Estimates for ideal, clean interfaces

At the surrogate r2SCAN+rVV10 level, a NbSb2(20-1)/Li3P(0001) junction (remark: this method failed a lab check: work of separation) shows an ideal work of separation (W_sep) of 0.62 J/m^2.
According to surrogate r2SCAN+rVV10, a HfGe2(010)/ZrTe3(001) junction has an ideal work of separation (W_sep) of 1.2 J/m^2.
At the surrogate r2SCAN+rVV10 level, a K3Bi(10-10)/Mg2Sn(111) junction shows an ideal work of separation (W_sep) of 0.49 J/m^2.
At the surrogate r2SCAN+rVV10 level, a FeB(001)/KNbO3(100) junction (remark: this method failed a lab check: work of separation) shows an ideal work of separation (W_sep) of 0.57 J/m^2.
According to surrogate r2SCAN+rVV10, a LaSF(001)/AlInAs2(001) [zincblende (100)] junction has an ideal work of separation (W_sep) of 0.97 J/m^2.
At the surrogate r2SCAN+rVV10 level, Fd-3m PrPt2(110) on Pm-3m MgAu(110) shows an ideal work of separation (W_sep) of 2.4 J/m^2.
At the surrogate r2SCAN+rVV10 level, a PtSi(101)/Y5Ge3(0001) junction shows an ideal work of separation (W_sep) of 3.09 J/m^2.
According to surrogate r2SCAN+rVV10, an YSe(100)/SiO2(100) [P41212] junction (remark: this method failed a lab check: work of separation) has an ideal work of separation (W_sep) of 2.45 J/m^2.
At the surrogate r2SCAN+rVV10 level, Pm-3m TmAu(100) on Fm-3m Cu(110) shows an ideal work of separation (W_sep) of 3.21 J/m^2.
At the surrogate r2SCAN+rVV10 level, a VP(10-10)/FeSi(100) junction (remark: this method failed a lab check: work of separation) shows an ideal work of separation (W_sep) of 3.19 J/m^2.
According to surrogate r2SCAN+rVV10, Ca(001)/Li-terminated LiAlO2(101) (γ-LiAlO2 structure) (remark: this method failed a lab check: a work of adhesion's change between two substrates) has a separation work of 0.71 J/m^2.
According to surrogate r2SCAN+rVV10, Pm-3m ScPt3(111) on Pm-3m CuAu3(111) has an ideal work of separation (W_sep) of 3.45 J/m^2.
According to surrogate r2SCAN+rVV10, P63/mmc Ti2GaC(0001) on Pnma YAlO3(110) (remark: this method failed a lab check: work of separation) has an ideal work of separation (W_sep) of 2.52 J/m^2.
According to surrogate r2SCAN+rVV10, a Rh2P(110)/TbTe(100) junction has an ideal work of separation (W_sep) of 1.91 J/m^2.
At the surrogate r2SCAN+rVV10 level, an InAs(110)/cubic ZrO2(110) junction shows an ideal work of separation (W_sep) of 0.84 J/m^2.
According to surrogate r2SCAN+rVV10, a Li(100)/CaTe(100) junction (remark: this method failed a lab check: work of separation) has an ideal work of separation (W_sep) of 0.55 J/m^2.
At the surrogate r2SCAN+rVV10 level, a PtTe(0001)/AgCuS(001) junction (remark: this method failed a lab check: work of separation) shows an ideal work of separation (W_sep) of 0.7 J/m^2.
According to surrogate r2SCAN+rVV10, a CrB(021)/KN3(112) junction (remark: this method failed a lab check: work of separation) has an ideal work of separation (W_sep) of 0.51 J/m^2.
At the surrogate r2SCAN+rVV10 level, TiAl(101)/ReB2(10−10) (rhenium diboride structure) (remark: this method has passed no lab check, and failed one on pairs that react) shows a separation work of 5.27 J/m^2.
According to surrogate r2SCAN+rVV10, a Ni2Ge(100)/NaYS2(0001) junction (remark: this method failed a lab check: work of separation) has an ideal work of separation (W_sep) of 0.99 J/m^2.
According to surrogate r2SCAN+rVV10, a BaNbO3(100)/Pd3Sn(100) junction has an ideal work of separation (W_sep) of 2.65 J/m^2.
According to surrogate r2SCAN+rVV10, an AlTaO4(010)/BaS(100) junction has an ideal work of separation (W_sep) of 1.43 J/m^2.
According to surrogate r2SCAN+rVV10, F-43m BN(100) on Pnma SrHfO3(010) has an ideal work of separation (W_sep) of 2.77 J/m^2.
At the surrogate r2SCAN+rVV10 level, a SrZn2P2(10-11)/NaInSe2(10-14) junction shows an ideal work of separation (W_sep) of 0.69 J/m^2.
At the surrogate r2SCAN+rVV10 level, a ZrMo2O8(001)/Ag2SO4(011) junction shows an ideal work of separation (W_sep) of 0.67 J/m^2.
According to surrogate r2SCAN+rVV10, an Y5Si3(0001)/BaMg2Sb2(0001) junction (remark: this method failed a lab check: work of separation) has an ideal work of separation (W_sep) of 2.15 J/m^2.
According to surrogate r2SCAN+rVV10, Fm-3m LaTe(100) on Fm-3m K2Se(111) (remark: this method failed a lab check: work of separation) has an ideal work of separation (W_sep) of 0.33 J/m^2.
At the surrogate r2SCAN+rVV10 level, a GdTaO4(001)/GaP(110) junction shows an ideal work of separation (W_sep) of 0.69 J/m^2.
At the surrogate r2SCAN+rVV10 level, Pnma Ru2Si(100) on F-43m BN(110) (remark: this method failed a lab check: work of separation) shows an ideal work of separation (W_sep) of 2.78 J/m^2.
According to surrogate r2SCAN+rVV10, Fm-3m NaBr(110) on P21/c Ca3WO6(10-1) has an ideal work of separation (W_sep) of 0.96 J/m^2.
At the surrogate r2SCAN+rVV10 level, a BaF2(111)/K3As(0001) junction shows an ideal work of separation (W_sep) of 0.3 J/m^2.
According to surrogate r2SCAN+rVV10, Au(111)/N-terminated Ta2N(11−21) (ε-Fe2N structure) (remark: this method has passed no lab check, and failed one on pairs that react) has a separation work of 1.52 J/m^2.